Estimates from a network trained on simulations for known or invented materials (not simulated directly)

CaCu₂Te₂ (R-3m, No. 166), (0001) face
functional: ML-r2SCAN+rVV10
ionization energy: 4.78 eV